Machine-learning estimates, not calculations

Crystal  Space group  Case  Method  Remark  Result
h-BN  P6_3/mmc  W_{B}-Sn_{B}  ML-hybrid DFT (HSE06)  shallow levels aren't counted  (+/0) donor level above the valence band 2.7 eV
fluorite CaF2  -  Na_{i}-Be_{Ca}  ML-hybrid DFT (HSE06)  shallow levels aren't counted  (2+/+) double donor level above the valence band 0.86 eV